Properties predicted by machine learning for possibly hypothetical materials:

We ran ML-r²SCAN on Al₅GeC [Cmmm] and found that its Drude plasma energy ħΩ_p is 5.8 eV.

We ran ML-r²SCAN on Hf₃Zr₂VN₆ [I4̄] and found that its Drude plasma energy ħΩ_p is 3.8 eV.

We ran ML-r²SCAN on BaNiGa₃ [Cmcm] and found that its Drude plasma energy ħΩ_p is 3.6 eV.

When Ca9La3Zn4 [I-4] is calculated with ML-r²SCAN, the Drude plasma energy ħΩ_p is 1.3 eV.

We ran ML-r²SCAN on Zr₂IrPtSi₄ [Amm2] and found that its Drude plasma energy ħΩ_p is 3.5 eV.

When Ca₆In₂N [Fm3̄m] is calculated with ML-r²SCAN, the Drude plasma energy ħΩ_p is 3.2 eV.

We ran ML-r²SCAN on CeCoSb₂ [P4/nmm] and found that its Drude plasma energy ħΩ_p is 3.2 eV.

When TbDy2B2 [I4/mmm] is calculated with ML-r²SCAN, the Drude plasma energy ħΩ_p is 3.3 eV.

When CaZn2 [Fd-3m] is calculated with ML-r²SCAN, the Drude plasma energy ħΩ_p is 5.8 eV.

We ran ML-r2SCAN+rVV10, from the Fermi surface on Mg3Zn3Ag4 [C2/m] and found that its mean plasma frequency is 6.9 eV.

When LaZr₈Cr₈B [I4/mmm] is calculated with ML-r²SCAN, the Drude plasma energy ħΩ_p is 2.1 eV.

When PdNiGa4 [I41/amd] is calculated with ML-r²SCAN, the Drude plasma energy ħΩ_p is 7.6 eV.